A fitted model's guesses for known or invented materials (not simulated directly).

Task: estimate the ML-r²SCAN result for NaAgIn3Pb (Cmcm).
Answer: compression modulus 39.9 GPa

Task: estimate the ML-r2SCAN+rVV10 result for amorphous Hf59Zr30Y11 oxide (remark: a learned potential made the glass).
Answer: density 7.85 g/cm³

Q: What does ML-r2SCAN+rVV10 give for amorphous Si67Mg25Y8 oxide (remark: a learned potential made the glass)?
A: The formation energy is -3.05 eV per atom.

Q: What does ML-r2SCAN+rVV10 give for PrClF2 (P21/m)?
A: The CBM effective mass is 2.09 m0.